crystal	symmetry	functional	result
DyNi2B2	C2/c	ML-r2SCAN meta-GGA	localized surface plasmon resonance quality factor −ε_1/ε_2 at 633 nm 0.08
Sc2WN	P4/mmm	ML-r2SCAN meta-GGA	total magnetic moment per atom 0.000 μB per atom
Na6Ca10Y6Zr6N21	P-3m1	ML-r2SCAN+rVV10	zero-point energy 55.2 meV atom⁻¹
Rb3I3Cl8	P21/c	ML-r2SCAN+rVV10 shifted to the HSE06 gap	predicted blueshift of the absorption onset from the bandgap 0.121 eV